Estimates for ideal, clean interfaces

With ML-predicted r²SCAN+rVV10, we obtain for P-3m1 SiTe2(0001) on C2/m Sc2Si2O7(110) (remark: this method failed a lab check: work of separation) a work of separation of 0.29 J m-2.